Machine-learning estimates, not calculations

According to ML-estimated r2SCAN+rVV10, a V3Si(100) [Pm-3n]/RuO2(100) [P4_2/mnm] junction has a work per unit area to separate the interface into two free surfaces of 5.46 J m⁻².